ML estimates

With ML-r²SCAN with hybrid band edges, we obtain for La₀.₈Al₀.₂O₁.₂₉N₀.₁₄ on a GaN substrate (remark: a learned potential made the glass; this method failed a lab check) a conduction band offset (La₀.₈Al₀.₂O₁.₂₉N₀.₁₄ relative to GaN) of 1.53 eV.
Calculations on Zr₀.₈Ca₀.₂O₁.₈ on a 4H-SiC substrate with ML-r²SCAN with hybrid band edges (remark: a learned potential made the glass; this method failed a lab check) yield a conduction band offset (Zr₀.₈Ca₀.₂O₁.₈ relative to 4H-SiC) of 0.33 eV.
With ML-r²SCAN with hybrid band edges, we obtain for Sc₀.₉Ta₀.₁O₁.₆ on a GaN substrate (remark: a learned potential made the glass; this method failed a lab check) a conduction band offset (Sc₀.₉Ta₀.₁O₁.₆ relative to GaN) of 1.69 eV.
With ML-r²SCAN with hybrid band edges, we obtain for In₂O₃ on an In₂AsP substrate (remark: a learned potential made the glass; this method failed a lab check) a conduction band offset (In₂O₃ relative to In₂AsP) of -0.47 eV.
With ML-r²SCAN with hybrid band edges, we obtain for Ba₀.₇Hf₀.₃O₁.₃ on an AlGaAs₂ substrate (remark: a learned potential made the glass; this method failed a lab check) a conduction band offset (Ba₀.₇Hf₀.₃O₁.₃ relative to AlGaAs₂) of 0.94 eV.
Calculations on Ti₀.₈Nd₀.₂O₁.₆₃N₀.₁₈ on a 4H-SiC substrate with ML-r²SCAN with hybrid band edges (remark: a learned potential made the glass; this method failed a lab check; 4f levels left out) yield a conduction band offset (Ti₀.₈Nd₀.₂O₁.₆₃N₀.₁₈ relative to 4H-SiC) of -0.56 eV.
Calculations on Sc₀.₉Mg₀.₁S₁.₄₅ on a GaN substrate with ML-r²SCAN with hybrid band edges (remark: a learned potential made the glass; this method failed a lab check) yield a conduction band offset (Sc₀.₉Mg₀.₁S₁.₄₅ relative to GaN) of 1.00 eV.
Calculations on amorphous La0.8Zr0.2O1.6 on GaN with ML-r²SCAN with hybrid band edges (remark: a learned potential made the glass; this method failed a lab check) yield a conduction band offset (La₀.₈Zr₀.₂O₁.₆ relative to GaN) of 1.75 eV.
Calculations on Hf₀.₆La₀.₄O₁.₈ on a Ge substrate with ML-r²SCAN with hybrid band edges (remark: a learned potential made the glass; this method failed a lab check) yield a conduction band offset (Hf₀.₆La₀.₄O₁.₈ relative to Ge) of 2.83 eV.
With ML-r²SCAN with hybrid band edges, we obtain for B₀.₆Sm₀.₄O₁.₅ on a 4H-SiC substrate (remark: a learned potential made the glass; this method failed a lab check; 4f levels left out) a conduction band offset (B₀.₆Sm₀.₄O₁.₅ relative to 4H-SiC) of 1.60 eV.
With ML-r²SCAN with hybrid band edges, we obtain for Sc₂Si₂O₇ on a GaAs substrate (remark: a learned potential made the glass; this method failed a lab check) a conduction band offset (Sc₂Si₂O₇ relative to GaAs) of 2.82 eV.
Calculations on Sn₀.₇Si₀.₃O₁.₂₂N₀.₅₂ on a Ge substrate with ML-r²SCAN with hybrid band edges (remark: a learned potential made the glass; this method failed a lab check) yield a conduction band offset (Sn₀.₇Si₀.₃O₁.₂₂N₀.₅₂ relative to Ge) of 0.48 eV.
With ML-r²SCAN with hybrid band edges, we obtain for amorphous Dy0.9Si0.1O1.13N0.28 on GaAs (remark: a learned potential made the glass; this method failed a lab check; 4f levels left out) a conduction band offset (Dy₀.₉Si₀.₁O₁.₁₃N₀.₂₈ relative to GaAs) of 1.65 eV.
With ML-r²SCAN with hybrid band edges, we obtain for Sc₀.₇Ta₀.₃O₁.₈ on an InP substrate (remark: a learned potential made the glass; this method failed a lab check) a conduction band offset (Sc₀.₇Ta₀.₃O₁.₈ relative to InP) of 2.40 eV.
With ML-r²SCAN with hybrid band edges, we obtain for Hf₀.₆Y₀.₄O₁.₈ on a 1L-MoTe₂ substrate (remark: a learned potential made the glass; this method failed a lab check) a conduction band offset (Hf₀.₆Y₀.₄O₁.₈ relative to MoTe₂) of 2.32 eV.
Calculations on YN₀.₁₄O₁.₂₉ on a GaN substrate with ML-r²SCAN with hybrid band edges (remark: a learned potential made the glass; this method failed a lab check) yield a conduction band offset (Y₁O₁.₂₉N₀.₁₄ relative to GaN) of 1.22 eV.